Estimates, from a fitted model

For each compound: ML-estimated Poisson's ratio; ML-estimated atomic volume [Å³/atom]; ML-estimated melting temperature [K]; ML-estimated formation enthalpy [eV/at.]; ML-estimated Debye temperature [kelvin]
Br7SrTa: 0.29 32.5 720 -1.5 120
tetragonal BaN4Na2Sr4 [P4/ncc]: 0.29 22.1 1109 -0.53 260
Nb0.99Ta0.01N: 0.29 10.48 2761 -1.1 420
CoNiV: 0.31 11.53 1489 -0.15 480
Lu2O9SrTa2: 0.26 12.91 2191 -3.5 400